# Neural-network predictions for materials that may not exist (not simulated directly)

We ran ML-r2SCAN+U and HSE06 on Cs3Co2F7 (space group C2) and found that its ε_s is 6.9. We ran ML-DFT (PBEsol) on rock-salt PaAs and found that its elastic shear modulus is 58 GPa. We ran ML-HSE06 + SOC on In0.3125Ga0.6875Sb/InAs0.5P0.25Sb0.25 on In0.25Al0.75Sb(001) (remark: this method failed a lab check) and found that its valence band lineup (In0.3125Ga0.6875Sb measured from InAs0.5P0.25Sb0.25) is 0.36 eV. We ran ML-r2SCAN+rVV10 on FrPaAs2 (space group R-3m) (at 300 K) and found that its isotopically pure lattice thermal conductivity is 3.14 W/(m K). We ran ML-DFT (r2SCAN) on Ca2CoIr2 (space group Immm) and found that its ΔE_f is -0.34 eV atom⁻¹. We ran ML-hybrid DFT (HSE06) on FrFeAsO4·6H2O (space group Imm2) and found that its estimated VBM–CBM gap is 3.09 eV. We ran ML-DFT (r2SCAN) on Y3ZrN4 (space group C2/m) and found that its ΔE_f is -1.99 eV atom⁻¹. When Sr2BiRuO6 (space group P-1) is calculated with ML-DFT (r2SCAN), the hole effective mass is 1.46 m₀. When Lu2GaCuSCl8 (space group P-1) is calculated with ML-DFT (r2SCAN), the ΔE_f is -1.89 eV atom⁻¹. When ZnSe0.1875Te0.8125/Al0.625Ga0.375As on InP(001) is calculated with ML-HSE06 + SOC (remark: this method failed a lab check), the conduction band lineup (Al0.625Ga0.375As measured from ZnSe0.1875Te0.8125) is -0.35 eV. When La3ZnVCu7 (space group P63) is calculated with ML-hybrid DFT (HSE06), the estimated VBM–CBM gap is 0.00 eV. We ran ML-DFT (r2SCAN) on the point defect V_Y^0 in YPd2Sb2 (space group I4/mmm) (yttrium-rich environment) and found that its E_form is 2.70 eV. When Ba3W2O9(10-11) (space group R-3c) (from the bulk band edges) is calculated with ML-DFT (r2SCAN), the IP is 6.50 eV. We ran ML-DFT (r2SCAN) on the point defect V_Ti^0 in La3AlTiTe7 (space group P6_3) (titanium-rich environment) and found that its E_form is 0.87 eV. We ran ML-r2SCAN with HSE06's shift on amorphous Si51Rb39W10 oxide (remark: a learned potential made the glass; this method failed a lab check) and found that its estimated Tauc gap is 4.95 eV. When the point defect Al_C in ErAl3C3 (space group P6_3/mmc) is calculated with ML-r2SCAN with HSE06 band edges (remark: further charges may be stable; 4f levels left out), the (+1/0) CTL above the VBM is 0.41 eV.